Formula	Space group	Theory	E_form [eV per atom]
S4H7BF2N2O2	P21/c	ML-r²SCAN+rVV10	-1.0